Machine-learning estimates, not calculations

| compound | functional | remark | ideal work of separation [J/m^2] |
|---|---|---|---|
| trigonal PtSe2(0001) deposited on orthorhombic Cu3Sn(021) | ML-predicted r2SCAN+rVV10 | - | 0.76 |
| P63/mmc Ta4AlC3(0001) on F-43m GaN(100) | ML-predicted r2SCAN+rVV10 | this method failed a lab check: work of separation | 5.29 |
| P4132 Mo3Al2C(110) on P63/mmc PtSn(10-10) | ML-predicted r2SCAN+rVV10 | - | 2.79 |
| cubic YIr2(110) deposited on orthorhombic Si2N2O(110) | ML-predicted r2SCAN+rVV10 | this method failed a lab check: work of separation | 2.44 |
| Ti(0001) on a rutile-type IrO2(110) substrate | ML-predicted r2SCAN+rVV10 | this method has passed no lab check, and failed one on pairs that react | 6.88 |
| tetragonal WSi2(101) deposited on rock-salt ThGe(100) | ML-predicted r2SCAN+rVV10 | - | 2.5 |
| tetragonal WB(112) deposited on rhombohedral AgScO2(01-12) | ML-predicted r2SCAN+rVV10 | this method failed a lab check: work of separation | 1.63 |
| cubic ZnFe2O4(100) deposited on orthorhombic YCuS2(100) | ML-predicted r2SCAN+rVV10 | - | 1.25 |
| face-centered cubic Rh(110) deposited on hexagonal ScTe(10-13) | ML-predicted r2SCAN+rVV10 | - | 3.78 |
| hexagonal GaN(11-20) deposited on cubic KCl(110) | ML-predicted r2SCAN+rVV10 | - | 0.49 |
| Fm-3m Cu(111) on P42/m PdS(110) | ML-predicted r2SCAN+rVV10 | this method failed a lab check: work of separation | 1.67 |
| rhombohedral Bi(01-12) deposited on trigonal ZrS2(0001) | ML-predicted r2SCAN+rVV10 | this method failed a lab check: work of separation | 0.33 |
| Ba(110) on a B-type pentoxide-type Ta2O5(111) substrate | ML-predicted r2SCAN+rVV10 | this method failed a lab check: a work of adhesion's change between two substrates | 1.55 |
| L12-ordered CuAu3(110) deposited on TaN(10-11) (P-6m2) | ML-predicted r2SCAN+rVV10 | - | 3.5 |
| cubic CsPbBr3(100) deposited on cubic PbS(100) | ML-predicted r2SCAN+rVV10 | - | 0.51 |
| Fm-3m Ni(100) on P4/nmm BaHCl(101) | ML-predicted r2SCAN+rVV10 | this method failed a lab check: work of separation | 1.19 |